To the reader: each result here is what a machine-learned model estimates the named functional would give, not a calculation or measurement. Some random noise has been added.

For the CuAu(101)/ZnF₂(110) (rutile type) interface after the addition of 3.2e14 atoms/cm² of F (remark: not checked against measurements), ML-estimated r2SCAN meta-GGA gives the interfacial work of separation (both surfaces relaxed, impurity retained by the one that binds it more strongly) as about 0.7 J m-2.
Applied to an interface holding S at an areal density of 8.7 nm^-2 between Ag(111) and MoB(112) (α-MoB type) (remark: not checked against measurements), ML-estimated r2SCAN meta-GGA gives the relaxed work of adhesion as 0.3 J m-2.
This section concerns the Rh(111)/Li₂O(111) (antifluorite type) junction incorporating 8.6 atoms/nm² of N (remark: this method failed a lab check: a work of adhesion's change between two substrates), whose work of separation (relaxed, with the impurity staying on whichever surface gives the lower energy) in ML-estimated r2SCAN+rVV10 is 0.8 J m-2.
Question: For the Au(111)/VSi₂(0001) (C40 type) junction incorporating 1.3e15 B atoms per square centimetre (remark: this method has passed no lab check, and failed one on pairs that react), what is the impurity-modified work of separation in ML-estimated r2SCAN+rVV10? Answer: about 1.94 J m-2.
With exchange and correlation described by ML-estimated r2SCAN meta-GGA, the work of adhesion (energy per area to part the interface into relaxed surfaces, leaving the impurity where the energy is lower) for Rh(001) deposited over 9.7e14 C atoms per square centimetre on La₂SiO₅(1̄01) (X1 oxyorthosilicate type) (remark: not checked against measurements) is 0.41 J m-2.
[ML-estimated r2SCAN meta-GGA] The relaxed separation energy per unit area for the W(110)/Sr-ended SrVO₃(001) (cubic perovskite type) stack with Cl at a dose of 2.3e14 cm^-2 between the layers (remark: not checked against measurements) is 0.33 J m-2.
